These calculated values have been blurred a little, so none is exact

monoclinic hafnium dioxide (P21/c, no. 14), N incorporated on the O sublattice complexed with a vacancy on the O sublattice; approximate DFT-HSE06; trap level E_t − E_v (+1/+3) 1.24 eV